| formula | symmetry | case | method | remark | result |
|---|---|---|---|---|---|
| glassy silicon aluminum phosphorus oxide (Si0.85Al0.08P0.07O1.995) | - | - | ML-r²SCAN+rVV10 | a learned potential made the glass | Young's modulus 68 GPa |
| AgTi on amorphous HfO2 | - | - | ML-r²SCAN | a learned potential made the glass | unrelaxed work of separation 2.24 J/m^2 |
| Sb2O3 | C2 | - | ML-r²SCAN+rVV10 | - | G 18.4 GPa |
| Ag2HgSnSe2O2 | C2 | - | ML-r²SCAN+rVV10 | - | valence-band hole effective mass 1.05 m_0 |
| NaLi3La8S8N4 | P-3m1 | Vac_N | ML-HSE | further charges may be stable | donor level (+/0) above Ev 2.34 eV |
| glassy aluminum zirconium lanthanum oxide (Al0.62Zr0.3La0.08O1.65) | - | - | ML-r²SCAN | a learned potential made the glass | formation energy E_f -3.26 eV atom⁻¹ |
| Sr3ScAlN4 | Pnna | at 300 K | ML-r²SCAN | - | monoisotopic lattice thermal conductivity 3.8 W/mK |
| Cs3Ag | P-62m | (10-10) slab | ML-r²SCAN | - | work function 1.84 eV |
| HfNiRhAl | F-43m | - | ML-r²SCAN | - | G 59 GPa |
| Rb2Cu2Si8O19 | P21/m | (100) surface | ML-RPBE | - | chlorine adsorption energy calculated with the RPBE functional 0.45 eV |
| Zr27CSe26 | P-6m2 | - | ML-r²SCAN | - | E_form -1.48 eV atom⁻¹ |
| LiY4Si3 | I4/mcm | - | ML-r²SCAN | - | G 44.6 GPa |